These calculated values have been blurred a little, so none is exact

{"formula": "SiC", "sg": "F-43m", "case": "migration of interstitial boron, 3C, charge +1", "xc": "approximate r2SCAN", "remark": "The lowest form's or the saddle's largest moves, in the smaller cell and then in HSE06, add up to over 0.8 Å, so HSE06's value is less sure", "activation energy for migration (in all three dimensions) [eV]": 0.58}
{"formula": "wurtzite GaN", "sg": "P63mc", "case": "substitutional Mg on the Ga sublattice paired with a missing N atom", "xc": "approximate HSE06", "Fermi-level-dependent binding energy at mid-gap [eV]": 0.72}
{"formula": "bixbyite In2O3", "case": "Ge_In-Mo_In complex", "xc": "approximate HSE06", "pair binding energy at total charge +3 [eV]": -0.46}
{"formula": "monoclinic HfO2", "case": "Al_Hf-In_Hf pair", "xc": "approximate HSE06", "remark": "the host may rearrange around Al_Hf–In_Hf(+1); a lower state of Al_Hf–In_Hf(+1) may be missing; the host may rearrange around Al_Hf–In_Hf(0)", "position of the +1/0 level above the VBM [eV]": 0.29}
{"formula": "m-ZrO2", "case": "nearest-neighbor pair of a Sc atom occupying a Zr site and a Ca atom occupying a Zr site", "xc": "approximate HSE06", "remark": "the host may rearrange around Ca_Zr–Sc_Zr(0); the host may rearrange around Ca_Zr(0)", "neutral binding energy [eV]": 0.58}
{"formula": "HfZrO4", "sg": "Pc", "case": "Al on the Zr site next to a Ta atom occupying a Hf site, an ordered alloy", "xc": "approximate HSE06", "remark": "some electrons of Al_Zr–Ta_Hf(-5) may be the host's own; Al_Zr–Ta_Hf(-5) may not be converged; some electrons of Ta_Hf(-4) may be the host's own", "binding energy (Fermi level at the conduction band's bottom) [eV]": -0.48}
{"formula": "zinc-blende GaAs", "case": "Be on Ga's site next to Zn on Ga's site", "xc": "approximate HSE06", "association energy for Be_Ga(-1) + Zn_Ga(-1) → Be_Ga–Zn_Ga(-2) [eV]": -0.38}
{"formula": "Al2O3", "sg": "C2/m", "case": "P migration by the interstitial mechanism, θ-phase, charge -1", "xc": "approximate r2SCAN", "remark": "The lowest form's or the saddle's largest moves, in the smaller cell and then in HSE06, add up to over 0.8 Å, so HSE06's value is less sure", "long-range migration barrier (along [0 1 0]) [eV]": 0.23}
{"formula": "diamond cubic Si", "case": "interstitial Co and a single Zn atom replacing Si on neighbouring sites", "xc": "approximate HSE06", "binding energy with the Fermi level at the valence band's top [eV]": 0.77}
{"formula": "wurtzite AlN", "case": "Hf_Al-S_N complex", "xc": "approximate HSE06", "remark": "at or just beyond a band edge in HSE06", "ε(0/-1) − E_V [eV]": 5.54}
{"formula": "germanium", "case": "vacancy on the Ge site beside substitutional In on the Ge sublattice", "xc": "approximate HSE06", "binding energy (attraction positive) for In_Ge(-1) + v_Ge(-1) → In_Ge–v_Ge(-2) [eV]": 1.81}